Estimates, from a fitted model

Columns: ML-estimated volume per atom V₀ [Å³]; ML-estimated melting point T_m [K]; ML-estimated enthalpy of formation ΔH_f [eV/atom]; ML-estimated Young modulus [gigapascals]; ML-estimated thermal conductivity λ [W/(m K)]
Sb4NCl11O2, 26.2 411 -0.9 18.5 0.57
Rb2In2P2Pt3Se12, 27.4 988 -0.57 31.3 0.75
Sc0.5Dy0.5Ag, 21.6 1385 -0.30 80 27
Pd3 Re7, 14.57 2473 -0.09 422 50
Na3 S2 Tl1, 24.4 941 -1.0 32.7 1.2
Lu1.2Tb0.8Fe14B, 13.37 1556 -0.09 179 12
Eu2 H36 Mo6 O42 W1, 10.55 651 -1.5 37.4 1.8
Co5 Zr1, 12.92 1708 -0.21 189 18
Sr1.8La0.2RhO4 (space group P2_1/c, No. 14), 14.06 1820 -2.3 130 1.6
Fe1 Ge1 S1, 14.64 1176 -0.38 190 6.6
Cr2 Cs1 La1 O8, 16.65 1257 -2.4 43.1 2.1
Al2 As2 Cs2 Se9, 31.1 875 -0.79 22.5 0.65
Eu1 O13 (space group Fm-3c, No. 226), 14.99 438 -0.47 27.6 1.8
FeBi2Te2Cl3O7, 17.82 965 -1.3 57 1.0
Ni2Mo3C0.7N0.3, 12.14 1813 -0.15 344 13
GdTiNi, 19.33 1253 -0.30 81 9
Zn0.2Ni0.8Sc2O4, 11.37 2294 -3.2 196 5.9
NaAs2H8C2O6F, 10.64 463 -1.0 25.0 0.9
B3 Na1 Ni1 O8 Sr2, 11.49 1554 -2.7 108 2.3
F2 Na2 O6 Se2 Zr1, 14.40 951 -2.2 58 1.3
CsInBr4, 38.6 682 -1.4 13.0 0.48
Fe1 O7 Si2 Yb1, 11.52 1808 -3.0 176 4.8
As2 Cu1 S6 (space group P-31m, No. 162), 21.2 653 -0.12 37.8 2.7
Tl0.1In0.9H5C5Br3N, 16.48 507 -0.20 11.7 1.5
Cd1 Cs2 Ge3 Te8 (space group P2_12_12_1, No. 19), 37.0 805 -0.46 21.0 0.49
Bi2 H4 I6 O21 Tl2, 15.18 739 -0.65 40.5 0.66
Cu1 K2 N4 O12, 13.92 572 -0.75 24.1 1.6
Eu1 H1 O2, 11.65 1465 -2.6 114 4.8
La1 Na1 O6 S2 (space group Pnma, No. 62), 13.75 1102 -2.3 65 1.9
Al2 Ba1 F9 Na1 (space group P2_1/c, No. 14), 12.66 984 -3.9 75 1.8
H12Sc2C6S3Cl6, 15.43 471 -0.59 15.2 2.0
Cu4 Na1 O12 V3, 12.01 1207 -1.8 91 1.9